compound, symmetry, method, shear elastic modulus [GPa]
orthorhombic PtIrWV, "Pmmm, no. 47", ML-r²SCAN, 176